# Predictions of a model fitted to DFT

| crystal | symmetry | theory | estimated energy gap [eV] |
|---|---|---|---|
| Hf3AlC | Cmcm | ML-PBEsol | 0.00 |
| orthorhombic Cu₂MgSiS₄ | Pmn2₁, #31 | ML-r2SCAN | 2.22 |